Surrogate-model predictions for materials that may not exist

We ran ML-r2SCAN+rVV10 on lanthanum cobalt antimonide (La2CoSb3) (P-3) and found that its shear modulus is 33.5 GPa. When strontium yttrium cobalt oxide (Sr2YCoO5) (Pnma) is calculated with ML-r2SCAN+U, the shear modulus is 55 GPa. We ran ML-r²SCAN on K6OSe2 (P-3m1) and found that its shear modulus is 11.0 GPa. When PSe (P-1) is calculated with ML-r²SCAN, the shear modulus is 5.1 GPa. When BaScThZrN4 (P2/m) is calculated with ML-r²SCAN, the shear modulus is 90 GPa. We ran ML-r2SCAN+U on Ba3Ga2ZrO9 (C2) and found that its shear modulus is 62 GPa. We ran ML-r²SCAN on Al3In2S3NO3 (P42/mnm) and found that its shear modulus is 44.9 GPa. We ran ML-r²SCAN on intermetallic SrAu5Ga2 (Cmm2) and found that its shear modulus is 22.0 GPa. When GaPO4 (F-43m) is calculated with ML-r2SCAN+rVV10, the shear modulus is 25.6 GPa. When lutetium copper germanide (LuCu4Ge2) (P42/mnm) is calculated with ML-r²SCAN, the shear modulus is 52 GPa. We ran ML-r2SCAN+rVV10 on lithium telluride (Li2Te2) (Pbam) and found that its shear modulus is 13.2 GPa. We ran ML-r2SCAN+rVV10 on C10H7F2N3Br (P3m1) and found that its shear modulus is 5.5 GPa. We ran ML-r²SCAN on zirconium scandium vanadium carbide (Zr4ScV5C10) (Pnnm) and found that its shear modulus is 177 GPa. We ran ML-r²SCAN on intermetallic HfAu4Al (C2/m) and found that its shear modulus is 43.8 GPa. When Li4Te3Pd8S (Fm-3m) is calculated with ML-r²SCAN, the shear modulus is 22.0 GPa. When Ba3Ra9B8O24 (Fdd2) is calculated with ML-r2SCAN+U, the shear modulus is 28.4 GPa.